Estimated by a model fitted to DFT

compound  functional  remark  interfacial work of separation [J/m^2]
Nb₃Pt(110) [Pm3̄n] deposited on NaI(110) [Fm3̄m]  ML-r²SCAN+rVV10  this method failed a lab check: work of separation  0.93